Machine-learning estimates, not calculations

| crystal | system | method | result |
|---|---|---|---|
| alpha-Ge | O_Ge substitutional defect as a nearest neighbour of a single Al atom replacing Ge | surrogate HSE06 | fixed-charge binding energy (q = 0) 1.42 eV |
| zinc-blende ZnS | N interstitial beside substitutional P on the S sublattice | ML-HSE06 | binding energy of the +2 complex 1.57 eV |
| baddeleyite-type HfO2 | Lu in place of one Hf atom beside Li substituting for Hf | ML-HSE06 | complex binding energy, Li_Hf(+1) + Lu_Hf(+1) → Li_Hf–Lu_Hf(+2) 0.83 eV |
| 3C-SiC | one Cl atom in place of a host C atom and interstitial Na on neighbouring sites | ML-estimated HSE06 | neutral complex dissociation energy 0.36 eV |